compound  symmetry  method  remark  estimated absorption threshold measured from the band-gap energy [eV]
Mo4WMn5Sr10O30  P-1  ML-r²SCAN+U shifted to the HSE06 gap  -  0.17
ZnMgSe2  Pna2_1  ML-r²SCAN+rVV10 shifted to the HSE06 gap  -  0.06
Sr6CdPdAl6O18  R-3  ML-r²SCAN shifted to the HSE06 gap  -  0.09
Ba2EuB6O12  R-3  ML-r²SCAN shifted to the HSE06 gap + SOC  -  0.86
Ga2Na2S5  Pnma  ML-r²SCAN shifted to the HSE06 gap  -  0.14
Au2PtF6  P2_1/c  ML-r²SCAN+rVV10 shifted to the HSE06 gap  -  0.17
InLuF6  R-3  ML-r²SCAN shifted to the HSE06 gap  -  0.26
Ba10Fe5WMo4O30  P-1  ML-r²SCAN+U shifted to the HSE06 gap  -  0.32
Li2CrF6  P21/c  ML-r²SCAN+U shifted to the HSE06 gap  -  0.09
Li11Mg2TiRhO12  P21/c  ML-r²SCAN shifted to the HSE06 gap  -  0.04
Ni2Pa2O7  Fd-3m  ML-r²SCAN shifted to the HSE06 gap  -  0.22
LiZnP3O9  P212121  ML-r²SCAN shifted to the HSE06 gap  -  0.70
Si7F14BrNO2  P2_1/m  ML-r²SCAN+rVV10 shifted to the HSE06 gap  -  0.20
BaZrAs2O8  I-4m2  ML-r²SCAN shifted to the HSE06 gap  -  0.34
SnTe3O8  Ia-3  ML-r²SCAN shifted to the HSE06 gap  -  0.07
C15H18FNO  P-1  ML-r²SCAN+rVV10 shifted to the HSE06 gap  -  0.05
ReKO4  Pnma  ML-r²SCAN shifted to the HSE06 gap  -  0.05
ReK2Cs3O6  C2/m  ML-r²SCAN shifted to the HSE06 gap  -  0.30
Ti3YNaO8  Cm  ML-r²SCAN+U shifted to the HSE06 gap  -  0.20
K3BiBr6  P21/c  ML-r²SCAN shifted to the HSE06 gap + SOC  -  0.03
Ba2PSbS5  Pnma  ML-r²SCAN+rVV10 shifted to the HSE06 gap  -  0.18
C14H14CdN2O5S2  C2/c  ML-r²SCAN+rVV10 shifted to the HSE06 gap  -  0.07
Al2UK2O7  C2/c  ML-r²SCAN shifted to the HSE06 gap  -  0.35
FeTlI5  P-1  ML-r²SCAN+U+rVV10 shifted to the HSE06 gap  -  0.10
Al2CaSi2O8  P-3c1  ML-r²SCAN shifted to the HSE06 gap  -  0.81
MgSr2BaSi2O8  P2_1/m  ML-r²SCAN shifted to the HSE06 gap  -  0.41
SnCa2Te2S2  P-1  ML-r²SCAN+rVV10 shifted to the HSE06 gap  -  0.49
C7H14FN10O6Sm  P-1  ML-r²SCAN+rVV10 shifted to the HSE06 gap  4f levels left out  0.05
C14H11BrClNO  P-1  ML-r²SCAN+rVV10 shifted to the HSE06 gap  -  0.06
MoAgKO4  P3m1  ML-r²SCAN shifted to the HSE06 gap  -  0.14
Cs3La(AsO4)2  P21  ML-r²SCAN shifted to the HSE06 gap  -  0.55
F7H7VO3Te  P-1  ML-r²SCAN+rVV10 shifted to the HSE06 gap  -  0.95